{"formula": "CrRbTe₃", "sg": "#2", "case": "temp. 300 K", "xc": "ML-r2SCAN+U+rVV10", "κ_lat without phonon-isotope scattering [W/mK]": 0.6}
{"formula": "As₂O₅Zr", "sg": "#15", "xc": "ML-r2SCAN", "r2SCAN-BTE orientationally averaged lattice thermal conductivity at 300 K in the isotopically pure limit [W/mK]": 2.3}